{"formula": "CaNi3O4", "sg": "Ama2", "xc": "ML-r²SCAN+U", "shear modulus μ [GPa]": 84}
{"formula": "Li7NbO6", "sg": "P1", "xc": "ML-r²SCAN+rVV10", "electron effective mass [m_e]": 4}
{"formula": "olivine-type Mg2GeS4", "case": "N substitutional on S", "xc": "ML-r²SCAN with HSE06 band edges", "remark": "further charges may be stable", "charge-state transition level (0/−) referenced to the VBM [eV]": 0.9}
{"formula": "SrLaZn18Sn2Ge2", "sg": "R-3m", "xc": "ML-r2SCAN", "predicted VBM–CBM gap [eV]": 0.0}
{"formula": "BaLa4Mg5", "sg": "P4/mmm", "xc": "ML-r2SCAN", "bare plasma frequency ωpl [eV]": 2.6}
{"formula": "CrAuAl2", "sg": "Cmmm", "xc": "ML-r2SCAN", "bulk resistivity at room temperature [micro-ohm cm]": 20}
{"formula": "Na2Al2Si4O11·2H2O", "sg": "P-1", "xc": "ML-r²SCAN+rVV10", "heat of formation [eV/atom]": -2.6}
{"formula": "YF3 (010) (β-YF3 structure) with a TiN (001) overlayer", "xc": "ML-r²SCAN+rVV10", "remark": "this method failed a lab check", "work of interfacial separation per unit area [J m-2]": 0.5}
{"formula": "Sr2ZnSO6", "sg": "Fm-3m", "xc": "ML-r2SCAN", "electron effective mass [m_e]": 0.3}
{"formula": "ZrSiB metallic glass (atomic ratio Zr:Si:B = 82:6:12)", "xc": "ML-r2SCAN", "remark": "a learned potential made the glass; the modulus is about 15% above a fully relaxed glass's", "Young's modulus [GPa]": 84}
{"formula": "CoGaTeO6", "sg": "P42nm", "xc": "ML-r²SCAN+U", "low-frequency dielectric constant": 12}
{"formula": "NaHgSI", "sg": "Pmma", "case": "Na vacancy hopping, ion charge: 1, path: the easiest", "xc": "ML-HSE06 on a learned potential's paths", "migration barrier [eV]": 0.3}